Machine-learning estimates, not calculations

WO3 (010) covered by Ga (010)
functional: ML-predicted r²SCAN+rVV10
remark: this method failed a lab check: a work of adhesion's change between two substrates
work of separation W_sep: 0.7 J/m²

Pnma Sr2Si (100) with a Fm-3m HoS (100) overlayer
functional: ML-predicted r²SCAN+rVV10
remark: this method failed a lab check: work of separation
work of separation W_sep: 0.7 J/m²

Cmcm Hf3AlN(021) on P4/mmm Sr2Nb5O9(001)
functional: ML-predicted r²SCAN+rVV10
work of separation W_sep: 2.2 J/m²

Pm-3n Nb3Te(100) on P21/m HfS3(001)
functional: ML-predicted r²SCAN+rVV10
remark: this method failed a lab check: work of separation
work of separation W_sep: 2.3 J/m²

Pm-3m NbIr3 (100) with a P-6m2 MoC (10-10) overlayer
functional: ML-predicted r²SCAN+rVV10
work of separation W_sep: 5.8 J/m²

R-3m NaInSe2 (01-12) with a Pm-3m LaPb3 (111) overlayer
functional: ML-predicted r²SCAN+rVV10
remark: this method failed a lab check: work of separation
work of separation W_sep: 0.6 J/m²

Fm-3m Au (111) with an Im-3m V (111) overlayer
functional: ML-predicted r²SCAN+rVV10
work of separation W_sep: 3.6 J/m²

R-3m NaHF2 (11-20) with a R-3 MgTiO3 (01-12) overlayer
functional: ML-predicted r²SCAN+rVV10
work of separation W_sep: 1 J/m²